Machine-learning estimates, not calculations

Calculations on TaAs2(10-1) (C2/m) on top of Ag(100) (Fm-3m) with ML-r²SCAN+rVV10 yield a work of separation (WoS) of 1.55 J/m².
With ML-r²SCAN+rVV10, we obtain for Zr2Ni(110) (I4/mcm) on top of InSb(110) (F-43m) (remark: this method failed a lab check: work of separation) a work of separation (WoS) of 2.36 J/m².
Calculations on MnTiO3(0001) (R-3) on top of WSe2(0001) (P63/mmc) with ML-r²SCAN+rVV10 yield a work of separation (WoS) of 0.47 J/m².
Calculations on K2PtCl4(001) (P4/mmm) on top of SrZrN2(10-14) (R-3m) with ML-r²SCAN+rVV10 yield a work of separation (WoS) of 0.54 J/m².
With ML-r²SCAN+rVV10, we obtain for P63/mmc BN(0001) on R-3 MgPdF6(0001) a work of separation (WoS) of 0.7 J/m².
Calculations on V2GaC(0001) (P63/mmc) on top of B6P(0001) (R-3m) with ML-r²SCAN+rVV10 (remark: this method failed a lab check: work of separation) yield a work of separation (WoS) of 5.4 J/m².
Calculations on P63/mmc Tm(10-11) on P-62m SrAs(10-10) with ML-r²SCAN+rVV10 (remark: this method failed a lab check: work of separation) yield a work of separation (WoS) of 1.85 J/m².
Calculations on the KTaO3(110)–V(110) interface with ML-r²SCAN+rVV10 (remark: this method failed a lab check: a work of adhesion's change between two substrates) yield an interfacial cleavage energy of 2.29 J/m².
Calculations on Fd-3m C(100) on P63mc ZnS(0001)A [4H polytype] with ML-r²SCAN+rVV10 yield a work of separation (WoS) of 2.61 J/m².
Calculations on V(110) on WB(110) (α-MoB structure) with ML-r²SCAN+rVV10 (remark: this method has passed no lab check, and failed one on pairs that react) yield an interfacial cleavage energy of 5.35 J/m².
With ML-r²SCAN+rVV10, we obtain for Pd2Si(11-21) (P-62m) on top of ZnF2(101) (P42/mnm) (remark: this method failed a lab check: work of separation) a work of separation (WoS) of 0.92 J/m².
With ML-r²SCAN+rVV10, we obtain for Fm-3m Cu(111) on Pm-3m Ni3Ge(100) a work of separation (WoS) of 4.26 J/m².
Calculations on Fm-3m ThGe(100) on P63/mmc SrIn2P2(0001) with ML-r²SCAN+rVV10 (remark: this method failed a lab check: work of separation) yield a work of separation (WoS) of 1.57 J/m².
With ML-r²SCAN+rVV10, we obtain for Pnma NdRhO3(011) on I41/amd YPO4(110) a work of separation (WoS) of 1.47 J/m².
With ML-r²SCAN+rVV10, we obtain for CrO2(101) (P42/mnm) on top of YIr2(110) (Fd-3m) a work of separation (WoS) of 3.23 J/m².
With ML-r²SCAN+rVV10, we obtain for Mo3B2(110) (P4/mbm) on top of HfO2(110) (Fm-3m) (remark: this method failed a lab check: work of separation) a work of separation (WoS) of 2.05 J/m².
Calculations on P6/mmm YCu5(10-10) on I4/mmm Th2N2Te(102) with ML-r²SCAN+rVV10 (remark: this method failed a lab check: work of separation) yield a work of separation (WoS) of 1.37 J/m².
With ML-r²SCAN+rVV10, we obtain for Pm-3m RuAl(110) on P6/mmm LaCu2(0001) a work of separation (WoS) of 3.29 J/m².
With ML-r²SCAN+rVV10, we obtain for V3S(110) (I-42m) on top of AgI(110) (F-43m) (remark: this method failed a lab check: work of separation) a work of separation (WoS) of 1.1 J/m².
Calculations on Ir4Si5(10-1) (P21/m) on top of ZrRu(100) (Pm-3m) with ML-r²SCAN+rVV10 yield a work of separation (WoS) of 4.05 J/m².
Calculations on Pm-3m ScPd3(110) on F-43m InSb(110) with ML-r²SCAN+rVV10 (remark: this method failed a lab check: work of separation) yield a work of separation (WoS) of 2.27 J/m².
Calculations on P63/mmc Mg(0001) on P-3m1 Tm2O2S(0001) with ML-r²SCAN+rVV10 (remark: this method failed a lab check: work of separation) yield a work of separation (WoS) of 1.31 J/m².
With ML-r²SCAN+rVV10, we obtain for the MgB-terminated MgB2(10−14)–Ir(111) interface (remark: this method has passed no lab check, and failed one on pairs that react) an interfacial cleavage energy of 3.6 J/m².
Calculations on the Al-terminated Ti2AlN(0001)–Li(110) interface with ML-r²SCAN+rVV10 (remark: this method has passed no lab check, and failed one on pairs that react) yield an interfacial cleavage energy of 1.82 J/m².